CaYCuSe2S (Cmcm) by ML-r2SCAN+rVV10 -> elastic constant C33 109 GPa